Rough figures, taken from calculations and perturbed at random

Compound & Symmetry & Case & Functional & Remark & Result \\
\hline
BN & P63/mmc & P(N) diffusing via V(N) in charge state +1, hexagonal & approximate r2SCAN & - & migration energy (within the (0 0 1) plane) 4.98 eV \\
bixbyite Y2O3 & - & nearest-neighbor pair of a silicon atom occupying an yttrium site and silicon in place of one yttrium atom & approximate HSE06 & the host may rearrange around Si_Y–Si_Y(+4) & +4/+3 charge-state transition energy above the VBM 0.49 eV \\
bixbyite In2O3 & Ia-3 & H at an interstitial site with Sn occupying one In site as its nearest neighbour & approximate HSE06 & - & energy lowering upon pairing, Sn_In(+1) + H_i(+1) → Sn_In–H_i(+2) -0.68 eV \\
fcc Al & - & Pd on the Al site paired with a Al vacancy & approximate r2SCAN & - & energy barrier for diffusion (excluding formation) (in all three dimensions) 1.41 eV \\
hexagonal La2O3 & - & empty O lattice site in the first coordination shell of a vacancy left by a missing O atom & approximate HSE06 & v_O–v_O(+4) may not be converged & binding energy of the +4 complex -0.64 eV \\
diamond-cubic Ge & Fd-3m & B on Ge's site next to Si on Ge's site & approximate HSE06 & - & charge-neutral pair binding energy -0.32 eV \\
rock-salt TiN & - & N-site O with an adjacent N vacancy & approximate r2SCAN & - & hopping barrier for long-range diffusion (in all three dimensions) 3.42 eV \\
HfZrO4 & Pc & substitutional W on the Hf site next to the C-on-O substitution, an ordered alloy & approximate HSE06 & - & distance of the 0/-1 level below the conduction band 1.84 eV \\
monoclinic HfO2 & P21/c & nearest-neighbor pair of N replacing an O atom and Al substituting for Hf & approximate HSE06 & - & binding energy evaluated at mid-gap -0.45 eV \\
hafnon (HfSiO4) & - & Y in place of one Hf atom beside Ti substituting for Hf & approximate HSE06 & - & ε(0/-1) above the valence band maximum 0.94 eV \\
ZrO2 & P21/c & H in interstitial configuration in charge state -1, monoclinic & approximate HSE06 & - & activation energy for migration (within the (1 0 0) plane) 1.24 eV \\
wurtzite GaN & P63mc & single B atom replacing Ga and B on the Ga sublattice on neighbouring sites & approximate HSE06 & - & pair binding energy (B_Ga(0) + B_Ga(0) → B_Ga–B_Ga(0)) -0.24 eV \\
alpha-quartz SiO2 & P3221 & phosphorus substituting for silicon next to phosphorus replacing a silicon atom & approximate HSE06 & the host may rearrange around P_Si–P_Si(-2) & binding energy (positive if they attract) (P_Si(-1) + P_Si(-1) → P_Si–P_Si(-2)) 0.84 eV \\
4H-SiC & - & C_Si substitution next to substitutional Cl on the C sublattice & approximate HSE06 & C_Si–Cl_C can rearrange into a lower defect & position of the +2/+1 level above the VBM 2.15 eV \\
β-Ga2O3 & C2/m & Li interstitial and N occupying one O site side by side & approximate HSE06 & - & transition level above valence band (+2/+1) 1.41 eV \\
diamond & - & Be_C-Si_C pair & approximate HSE06 & - & pair binding energy for a Fermi level at the valence band's top 2.61 eV \\
β-Si3N4 & P63/m & nearest-neighbour configuration of one Ge atom in place of a host Si atom and C at a site normally held by Si & approximate HSE06 & - & E_B (neutral) 0.29 eV \\
anatase TiO2 & - & Al on Ti's site next to a vacancy of O & approximate HSE06 & the host may rearrange around Al_Ti(+1) & binding energy with the Fermi level at the host's own trapped hole's level 0.25 eV \\
InGaZnO4 & P2/m & F_O substitutional defect immediately neighbouring substitutional Al on the Zn site, an ordered alloy & approximate HSE06 & - & binding energy (positive if they attract) (between neutral defects) -0.59 eV \\
sphalerite-type CdTe & - & Na substituting for Cd adjacent to an empty Te lattice site & approximate HSE06 & - & neutral complex dissociation energy 1.93 eV \\
silicon & - & nearest-neighbor pair of interstitial Ni and an As_Si substitution & approximate HSE06 & As_Si–Ni_i(0) is lower with its parts further apart & neutral binding energy -0.09 eV \\
rutile SnO2 & P42/mnm & vacancy on the Sn site beside a vacancy on the O site & approximate HSE06 & v_O–v_Sn(+2) can rearrange into a lower defect; the host may rearrange around v_O–v_Sn(+2); a lower state of v_O–v_Sn(+2) may be missing; v_O–v_Sn can rearrange into a lower defect; v_Sn(0) can rearrange into a lower defect; the host may rearrange around v_Sn(0); v_Sn can rearrange into a lower defect & binding energy associated with v_O(+2) + v_Sn(0) → v_O–v_Sn(+2) 2.24 eV \\
α-Al2O3 & R-3c & Zr on Al's site next to interstitial H & approximate HSE06 & - & E_C − ε(-1/-2) 0.33 eV \\
quartz-type GeO2 & - & complex of the Hf_Ge substitutional defect and a vacancy on the Ge sublattice at nearest-neighbour separation & approximate HSE06 & v_Ge can rearrange into a lower defect & complex binding energy for total charge 0 2.22 eV \\